About these data: all values are estimated by a machine-learned model of the named method and are neither calculated nor measured. Some random noise has been added.

Result for Ru at an interstitial site trapped by the vacancy-dopant cluster Se3V in Ge (Fd-3m) (remark: all defects neutral), estimated HSE06 level, incremental interstitial binding energy: 1.6 eV.
The estimated HSE06 stepwise interstitial binding energy for interstitial Na held at a monovacancy with two N substituted in its first shell in Si (remark: all defects neutral) is about 3.0 eV.
The estimated HSE06 data give the total binding energy (neutral cluster relative to all its separate neutral parts, positive if bound) for a monovacancy with three Mg and one Ga substituted in its first shell in silicon as 6.33 eV.
Next is the defect in silicon made by adding one Pd atom in an interstitial position to a vacancy whose nearest neighbours include four In, where estimated HSE06 puts the attachment energy (one extra neutral interstitial joining a neutral cluster, positive if bound) at 1.65 eV.
Going by estimated HSE06, the binding energy (cost of moving the two defects far apart, all species neutral) for the 1NN complex of substitutional Hf on the Ge site with interstitial O in SiGe (F-43m) should be 2.05 eV.
Evaluating the interstitial trapping energy for the defect in Si (Fd-3m) made by adding an extra Fe atom between lattice sites to a vacant site bordered by four Mg in substitutional positions (remark: all defects neutral) with estimated HSE06 gives 2.7 eV.
For interstitial Cu held at a dopant-vacancy complex of composition C3V in germanium, estimated HSE06 gives the capture energy (drop in energy on adding one neutral interstitial to the neutral cluster) as about 3.1 eV.
Checked the estimated HSE06 interstitial trapping energy for the complex formed when a single Al interstitial joins a complex of one vacancy and one P on adjoining lattice sites in germanium (remark: all defects neutral) and got about 5.3 eV.
The value we adopt for the estimated HSE06 pair binding energy (neutral charge states, negative if unbound) of the Pd-on-Ge substitution immediately neighbouring substitutional F on the Ge site in SiGe is about 1.2 eV.
Estimated HSE06 puts the total complex binding energy (summed formation energies of the neutral constituents minus that of the neutral cluster) for a vacancy whose nearest neighbours include one Sb and one As in silicon at about 3.1 eV.
Q: What is the estimated HSE06 pair binding energy (energy of the isolated neutral defects minus that of the neutral pair) for a defect pair in Ge with Mn substituting for Ge next to Ca substituting for Ge? A: 1.52 eV.
This section concerns a pair of adjacent defects in SiGe, ordered as zinc blende (the real alloy is random) comprising Re at a site normally held by Si and a single Na interstitial, whose binding energy (cost of moving the two defects far apart, all species neutral) in estimated HSE06 is 1.1 eV.
With exchange and correlation described by estimated HSE06, the incremental interstitial binding energy for a dopant-vacancy complex of composition S2V in Si (Fd-3m) with the Na interstitial attached (remark: all defects neutral) is 2.7 eV.
For the first-neighbour pair formed by interstitial Ag and Zn at an interstitial site in SiGe, the neutral complex binding energy expected from estimated HSE06 is 0.4 eV.
Within the estimated HSE06 approximation, the binding energy (neutral pair relative to its separate neutral parts, positive if bound) for a complex of a single Ti atom replacing Ge and a substitutional Pt atom at nearest-neighbour separation in Ge (Fd-3m) takes the value 0.9 eV.
The short answer is that the estimated HSE06 attachment energy (one extra neutral interstitial joining a neutral cluster, positive if bound) for a single Cl interstitial added to the dopant-decorated vacancy B2V in Si is 4.9 eV.
For the complex formed when one Zr atom in an interstitial position joins a cluster of two As substituted next to a vacancy in germanium, the interstitial detachment energy (cost of moving the added interstitial far from the cluster, all species neutral) expected from estimated HSE06 is 2.9 eV.
Estimated HSE06 | the dopant-decorated vacancy CBiV in germanium | total complex binding energy (summed formation energies of the neutral constituents minus that of the neutral cluster) | 1.65 eV
